Properties predicted by machine learning for possibly hypothetical materials (not first-principles results)

cubic boron phosphide in F-43m, cubic, Si at the B position / ML-DFT-HSE06 (remark: further charges may be stable) / (1+/0) thermodynamic transition level above the valence band edge: 1.9 eV
amorphous 79.8ZnO-11.4WO₃-3.6Al₂O₃-5.2SnO₂ (mol%) / ML-r²SCAN+rVV10 (remark: a learned potential made the glass) / energy of formation from the elements: -1.8 eV atom⁻¹
a-B₅₀N₂₂H₂₈ (density 2.444 g/cm³) / ML-r²SCAN+rVV10 (remark: a learned potential made the glass) / energy of formation from the elements: -0.3 eV atom⁻¹
hexagonal TmAgPb in P-62m, hexagonal / ML-DFT-r2SCAN / modulus of rigidity (G): 36 GPa
Sr3Ca2As5IrPd in P-31c / ML-r²SCAN+rVV10 / incompressibility: 62 GPa
tetragonal AgSnS(AsS₄) in I4₁/amd, tetragonal, (210)-oriented surface, from the bulk band edges / ML-DFT-r2SCAN / ionisation energy: 5.9 eV
Cu in Ti at 750 K / ML-DFT-r2SCAN / ΔG_seg at grain boundaries: -0.4 eV
HfCo₂ on a ZnO(0001) substrate / ML-DFT-r2SCAN / energy per unit interface area: -2.7 J m⁻²
orthorhombic SrLa₄N₄ in Cmcm, orthorhombic / ML-DFT-HSE06 / estimated bandgap energy: 0.0 eV
a-Al₀.₈Ti₀.₂O₁.₆/1L-MoTe₂ / ML-r²SCAN with hybrid band edges (remark: a learned potential made the glass; this method failed a lab check) / conduction band discontinuity (Al₀.₈Ti₀.₂O₁.₆ minus MoTe₂): 1.0 eV
Pbam Ti9Se2(010) on P63mc CdSe(11-20) / ML-r²SCAN+rVV10 with HSE06 band edges (remark: this method failed a lab check) / electron barrier height: -0.3 eV
RaZnSiO4 in Cm / ML-DFT-r2SCAN / effective hole mass: 3 mₑ
orthorhombic Cu₃Sn₂O₇ in Cmc2₁, orthorhombic, (310)-oriented surface / ML-DFT-r2SCAN / ionisation energy: 5.9 eV
Al₀.₇₅Ga₀.₂₅As₀.₁₈₇₅P₀.₆₂₅Sb₀.₁₈₇₅–In₀.₂₅Al₀.₇₅As₀.₇₅P₀.₂₅ heterointerface (substrate: Si₀.₄₃₇₅Ge₀.₅₆₂₅(001)) / ML-HSE06+SOC (remark: this method failed a lab check) / valence band offset ΔE_v (positive if lower in In₀.₂₅Al₀.₇₅As₀.₇₅P₀.₂₅): 0.1 eV
tetragonal CaGa₂As₂F₁₄ in I4₁/amd, tetragonal / ML-DFT-r2SCAN / effective hole mass: 8 mₑ
monoclinic Ba₆Pd₂Cu in C2/m, monoclinic / ML-r²SCAN+rVV10 / incompressibility: 12 GPa
tetragonal ZrTa₅Ti₃B₂Pd₇ in I-4m2, tetragonal, (001)-oriented surface / ML-DFT-r2SCAN / E_vac − E_F: 4.3 eV
Fm-3m CoSi2(110) on C2/m Lu2Si2O7(110) / ML-r²SCAN+rVV10 with HSE06 band edges (remark: this method failed a lab check) / electron barrier height: 2.3 eV
rhombohedral Sc₃In₃ZrSe₈ in R-3m, rhombohedral / ML-r²SCAN+rVV10 / modulus of rigidity (G): 27 GPa
ThAg2N2 in P-3m1 / ML-DFT-HSE06 / estimated bandgap energy: 1.4 eV
monoclinic Cu₆Ni₃Sn₂PbO₁₂ in P2, monoclinic / ML-DFT-HSE06 / estimated bandgap energy: 1.6 eV
Ti₃C₂Cl₂/1L-SnO junction / ML-r²SCAN+rVV10 / rigid work of separation: 0.2 J m⁻²
AlSb/In0.3125Al0.6875As0.9375P0.0625 on In0.25Al0.75As(001) / ML-HSE06+SOC (remark: this method failed a lab check) / valence band offset ΔE_v (positive if lower in In₀.₃₁₂₅Al₀.₆₈₇₅As₀.₉₃₇₅P₀.₀₆₂₅): 1.0 eV
CuRu on amorphous Al2O3 / ML-DFT-r2SCAN (remark: a learned potential made the glass; this method failed a lab check) / metal gate effective work function: 4.2 eV